| Crystal | Space group | Case | Method | Remark | Result |
|---|---|---|---|---|---|
| Ca1 P8 | P-1, #2 | (100)-oriented surface, from the bulk band edges | ML-HSE06 hybrid DFT | - | ionization energy 4.72 eV |
| Ba2 S1 Se1 | R-3m, #166 | point defect I_{S} | ML-HSE06 hybrid DFT | further charges may be stable | transition level above valence band (+1/0) 2.87 eV |
| Al24 Au6 Cu3 Pt12 Y4 | P-1, #2 | - | ML-r2SCAN meta-GGA | - | predicted band gap 0.00 eV |
| Be1 F1 P1 Sr1 | P4/nmm, #129 | (101)-oriented surface, from the bulk band edges | ML-r2SCAN meta-GGA | - | ionization energy 4.12 eV |
| bct In | - | dilute Os impurity | ML-r2SCAN meta-GGA | - | heat of solution from its element 2.32 eV |
| Ni13 O16 Zn3 | Pm-3n, #223 | (110)-oriented surface, from the bulk band edges | ML-r2SCAN+U | - | ionization energy 5.44 eV |
| La2HfRu3Ga4 | P-4m2 | - | ML-r2SCAN meta-GGA | - | predicted band gap 0.00 eV |
| C73Si15W12 glass (density 3.176 g/cm³) | - | - | ML-r2SCAN+rVV10 | a learned potential made the glass | formation energy 0.54 eV/atom |
| Pt1 Sc5 Tb2 Zn2 | Imm2, #44 | - | ML-r2SCAN meta-GGA | - | shear modulus 35.8 GPa |
| Co2 In1 Zr2 | P4/mbm, #127 | paired Co-on-In and In-on-Co antisites, charge: 0 | ML-r2SCAN meta-GGA | - | energy to exchange two nearby atoms 1.73 eV |
| Gd1 O3 Pb1 | P-1, #2 | (111)-oriented surface, from the bulk band edges | ML-r2SCAN+U | - | ionization energy 5.61 eV |
| Pnma SrGd2O4(001)/P-3m1 thulium oxysulfide (01-11) stack | - | - | ML-r2SCAN+rVV10 with HSE06 band edges | 4f levels left out | valence offset (film less substrate) -0.96 eV |
| β-AlInxGa1−xO3 (x = 0.25)–β-Ga2O3 heterointerface, (010) orientation, at the in-plane lattice constant of β-Al0.25In0.25Ga1.5O3 | - | - | an ML model of a dielectric-dependent hybrid + SOC | this method failed a lab check | hole barrier from the first layer into the second -0.09 eV |
| 45.9HfO2–17.6Y2O3–22.4ZrO2–14.1SiO2 glass (mol%) | - | - | ML-r2SCAN+rVV10 | a learned potential made the glass | formation energy -3.69 eV/atom |
| Br6 Hf1 K2 | Fm-3m, #225 | (331)-oriented surface, from the bulk band edges | ML-HSE06 hybrid DFT | - | ionization energy 7.34 eV |
| 73.2Ta2O5–14.3MgO–5.4Al2O3–7.1BaO glass (mol%) | - | - | ML-r2SCAN with HSE06's shift | a learned potential made the glass; this method failed a lab check | predicted Tauc gap 4.73 eV |
| P2/c magnesium tungstate (010) deposited on R-3 ZnPtF6(01-12) | - | - | ML-r2SCAN+rVV10 | this method failed a lab check | work of separation 0.50 J/m² |
| C1 O1 S1 Zn1 | R3m, #160 | point defect O_{i} | ML-HSE06 hybrid DFT | further charges may be stable | transition level above valence band (0/-1) 1.85 eV |
| Cr1 I1 O13 Sr4 Ti1 | P-1, #2 | - | ML-r2SCAN meta-GGA | - | mean electron mass 9.2 m_e |
| Fe1 Ga2 O4 | C2, #5 | - | ML-r2SCAN+U, with HSE06's ε∞ | - | static permittivity 10.3 |
| In2 Mo6 O1 | Fm-3m, #225 | - | ML-r2SCAN meta-GGA | - | phonon-limited resistivity at 300 K 52 μΩ cm |
| Hf1 S3 | Cmcm, #63 | point defect F_{S} | ML-HSE06 hybrid DFT | further charges may be stable | transition level above valence band (0/-1) 1.50 eV |
| P-3m1 hafnium ditelluride (0001) deposited on Fm-3m calcium oxide (100), coincidence cell 2 | - | - | ML-r2SCAN+rVV10 | this method failed a lab check | work of separation 0.35 J/m² |
| O1 Se2 Y2 | P4/nmm, #129 | - | ML-r2SCAN+rVV10 | without LO-TO splitting | top optical phonon 515 cm-1 |
| Ba1 S1 | Fm-3m, #225 | S_{i} migration, path: the easiest | ML-HSE06 on a learned potential's paths | - | migration barrier 0.41 eV |
| Au2 La3 Pt4 Tb1 | R-3m, #166 | (10-14)-oriented surface | ML-r2SCAN meta-GGA | - | work function 3.13 eV |
| C6H5FN2O4 | Pc, #7 | - | ML-r2SCAN+rVV10 | - | mean electron mass 7.4 m_e |
| F6 Mo1 O6 Sr6 | R-3, #148 | - | ML-r2SCAN meta-GGA | - | energy of formation -3.45 eV/atom |
| 1L phosphorene supported on gallium(010) | - | - | ML-r2SCAN+rVV10 with HSE06 band edges | this method failed a lab check | electron barrier 0.56 eV |
| BeZnS2 | P-1 | - | ML-r2SCAN meta-GGA | - | electronic permittivity 5.11 |
| C1 O3 Sn1 | Pnma, #62 | - | ML-r2SCAN meta-GGA | - | static permittivity 22.2 |
| ZnNb2Te4 | F-43m | - | ML-r2SCAN+rVV10 | - | bulk modulus 71 GPa |